Surrogate-model predictions

Crystal	Theory	Remark	Result
CrB-type NiB (010)/fcc Au (110) interface	surrogate r2SCAN+rVV10	-	work of interfacial separation 2.7 J/m^2
tetragonal Ir3Si (101)/orthorhombic InS (010) interface	surrogate r2SCAN+rVV10	this method failed a lab check: work of separation	work of interfacial separation 2.2 J/m^2
hexagonal MoC (10-10)/rhombohedral NaRhO2 (10-14) interface	surrogate r2SCAN+rVV10	this method failed a lab check: work of separation	work of interfacial separation 2.4 J/m^2
La (111) coating on TaN-terminated TaN (11−21) (ε-TaN type)	surrogate r2SCAN+rVV10	this method has passed no lab check, and failed one on pairs that react	work of separation (WoS) 2.8 J/m^2
anti-ThCr2Si2-type La2BiO2 (101)/hexagonal NbB2 (10-11) interface	surrogate r2SCAN+rVV10	-	work of interfacial separation 1.3 J/m^2
Fm-3m Cu(100) on R-3m Bi2Te2Se(0001)	surrogate r2SCAN+rVV10	this method failed a lab check: work of separation	work of interfacial separation 1.1 J/m^2
cubic LiZn (111)/hexagonal Sr3GaN3 (0001) interface	surrogate r2SCAN+rVV10	this method failed a lab check: work of separation	work of interfacial separation 1.5 J/m^2
P-3m1 Ag2F(10-10) on Fm-3m LaSb(100)	surrogate r2SCAN+rVV10	-	work of interfacial separation 1.6 J/m^2
cubic SrHg (110)/orthorhombic Pt2Ge3 (001) interface	surrogate r2SCAN+rVV10	-	work of interfacial separation 1.9 J/m^2
orthorhombic Cu2SnTe3 (010)/orthorhombic Sr2SnS4 (100) interface	surrogate r2SCAN+rVV10	this method failed a lab check: work of separation	work of interfacial separation 0.5 J/m^2
rhombohedral Al4C3 (0001)/rhombohedral KYS2 (0001) interface	surrogate r2SCAN+rVV10	-	work of interfacial separation 0.3 J/m^2
cubic Nb3Pt (100)/cubic ScAl3 (100) interface	surrogate r2SCAN+rVV10	-	work of interfacial separation 3.8 J/m^2
Au(111) on Li3PO4(110) (lithiophosphate structure)	surrogate r2SCAN+rVV10	this method failed a lab check: a work of adhesion's change between two substrates	work of separation (WoS) 0.5 J/m^2
rhombohedral Zr3O (0001)/fcc Pd (111) interface	surrogate r2SCAN+rVV10	-	work of interfacial separation 5.3 J/m^2
I4/mmm Bi2O2Se(112) on Pca21 Bi2MoO6(120)	surrogate r2SCAN+rVV10	-	work of interfacial separation 0.6 J/m^2
α-ThSiO4 (100)/hexagonal GaS (0001) interface	surrogate r2SCAN+rVV10	-	work of interfacial separation 0.4 J/m^2